Machine-learning estimates, not calculations

At the ML-estimated HSE06 level, the 1NN complex of the Bi-on-Si substitution with substitutional Bi on the Si site in 4H-SiC [P63mc] shows a binding energy at E_F = mid-gap of -0.52 eV.
At the surrogate HSE06 level, the 1NN complex of Ga on the Cd sublattice with Zn occupying one Cd site in zinc-blende CdTe shows a binding energy (positive if they attract) (Ga_Cd(+1) + Zn_Cd(0) → Ga_Cd–Zn_Cd(+1)) of 0.07 eV.
According to estimated hybrid DFT (HSE06), an yttrium substitutional on hafnium neighboring vanadium at an interstitial site in monoclinic hafnium(IV) oxide has a complex binding energy for Y_Hf^- + vanadium_i^2+ → (Y_Hf–vanadium_i)^+ (isolated defects minus complex) of 0.7 eV.
According to surrogate HSE06, the 1NN complex of Li occupying one Al site with an interstitial H atom in α-Al2O3 has a binding energy of the +1 complex of 1.12 eV.
According to ML-HSE06 hybrid DFT, interstitial H next to interstitial vanadium (V, which isn't a vacancy) in C [Fd-3m] has a binding energy (positive if they attract) (H_i(-1) + vanadium_i(0) → H_i–vanadium_i(-1)) of 2.08 eV.
At the ML-predicted HSE06 level, Re on the Zr sublattice with substitutional As on the O site as its nearest neighbour in baddeleyite (ZrO2) shows a fixed-charge binding energy (q = -3) of 0.51 eV.
According to surrogate HSE06, a Br atom occupying an O site next to interstitial Fe in low quartz (SiO2) has an energy lowering upon pairing, Br_O(-1) + Fe_i(0) → Br_O–Fe_i(-1) of 0.66 eV.
According to estimated HSE06, the nearest-neighbour configuration of Ca occupying one Zr site and C occupying one O site in HfZrO4 [Pc] (an ordered alloy) has a pair binding energy at total charge +2 of 1.87 eV.
According to ML-predicted HSE06, the first-neighbour pair formed by a single H interstitial and the C_O substitutional defect in rhombohedral LaAlO3 has a fixed-charge binding energy for C_O(-2) + H_i(+1) → C_O–H_i(-1) of 2.12 eV.
According to ML-HSE06, the first-neighbour pair formed by substitutional Ga on the B site and the Ti_B substitutional defect in h-BN has a E_B (neutral) of 0.24 eV.
According to estimated HSE06, As on N's site next to Y on Ga's site in wurtzite GaN has a binding energy (attraction positive) for As_N(0) + Y_Ga(0) → As_N–Y_Ga(0) of -0.37 eV.
At the ML-predicted HSE06 level, a nearest-neighbor pair of an Al vacancy and substitutional Si on the N sublattice in wurtzite AlN shows a fixed-charge binding energy for Si_N(+2) + v_Al(0) → Si_N–v_Al(+2) of 7.24 eV.
According to ML-HSE06, the Cu_i-Na_i pair in bulk 2H-WSe2 has a pair binding energy (Cu_i(0) + Na_i(+1) + e⁻ → Cu_i–Na_i(0)) of 0.14 eV.
At the ML-HSE06 level, a Fe atom at an interstitial site paired with a Fe interstitial in bixbyite Y2O3 shows a neutral-state association energy of 0.35 eV.
According to ML-HSE06, the C_O substitutional defect directly beside the Fe-on-Ga substitution in monoclinic Ga2O3 has a fixed-charge binding energy (q = 0) of 0.02 eV.
According to ML-predicted HSE06, the nearest-neighbour pair of the O vacancy and F on the O sublattice in cuprite (Cu2O) has a binding energy of the complex formed via F_O(+1) + v_O(0) → F_O–v_O(+1) of -0.08 eV.